Surrogate-model predictions

estimated r²SCAN+rVV10 predicts that a rhombohedral RbDyO2(10-14)/cubic RbI(100) junction has a work of interfacial separation of 0.3 J/m^2.
estimated r²SCAN+rVV10 gives P63/mmc PtSb(10-11) on Cmcm TaB(001) a work of interfacial separation of 3.7 J/m^2.
estimated r²SCAN+rVV10 predicts that a cubic SrTiO3(100)/scheelite-type CaWO4(001) junction has a work of interfacial separation of 0.6 J/m^2.
estimated r²SCAN+rVV10 predicts that a Fe2P-type Pd2Si(11-21)/B2 LiTl(111) junction has a work of interfacial separation of 1.8 J/m^2.
estimated r²SCAN+rVV10 gives a hexagonal PtSb(10-10)/orthorhombic Pd7Se4(110) junction a work of interfacial separation of 1.7 J/m^2.
estimated r²SCAN+rVV10 predicts that an orthorhombic Rb2S3(100)/cubic ZnTe(110) junction has a work of interfacial separation of 0.6 J/m^2.
estimated r²SCAN+rVV10 gives the interface between Pb(111) and Si-terminated FeSi-type CoSi(111) (remark: this method has passed no lab check, and failed one on pairs that react) a work of separation (WoS) of 1.8 J/m^2.
estimated r²SCAN+rVV10 predicts that a trigonal Ti3O(10-10)/B35 CoSn(0001) junction has a work of interfacial separation of 3.9 J/m^2.
estimated r²SCAN+rVV10 predicts that a ζ-Fe2N-type V2C(111)/monoclinic InTaO4(11-1) junction (remark: this method failed a lab check: work of separation) has a work of interfacial separation of 3.1 J/m^2.
estimated r²SCAN+rVV10 predicts that a hexagonal close-packed Os(10-11)/B2 YbIn(111) junction has a work of interfacial separation of 3.4 J/m^2.
estimated r²SCAN+rVV10 predicts that a hexagonal close-packed Os(10-11)/orthorhombic Nb2C(100) junction has a work of interfacial separation of 5.1 J/m^2.
estimated r²SCAN+rVV10 predicts that a face-centered cubic Pd(110)/orthorhombic Na3AgO2(011) junction (remark: this method failed a lab check: work of separation) has a work of interfacial separation of 1.3 J/m^2.